Estimates, from a fitted model

Each compound, then its ML-estimated thermal conductivity k [W/mK]
intermetallic GdCuBi | 2.24
NaCe4AsS8 | 0.95
KAg3S2 | 0.470
CuFe2Si2O7H2 | 2.14
intermetallic Mg0.2Ga0.8 | 28.4
PAs3Se4F6 | 0.99
silver aluminum indium selenide AgAl0.49In0.51Se2 | 0.61
Sc0.1Yb1.9Ge2O7 | 3.99
Mn6OSe5 | 2.23
BaZn2V2H4O10 | 1.64
Cd0.45Mn0.55Te (F-43m) | 2.03
lithium cerium lutetium chloride Li2CeLuCl8 | 1.05
SrCo(ZrO3)2 | 2.54
strontium magnesium gallium antimonide Sr6Mg6GaSb9 | 1.30
lithium dysprosium selenide LiDySe2 | 2.17
intermetallic Ho11.54RuAl1.46 | 1.79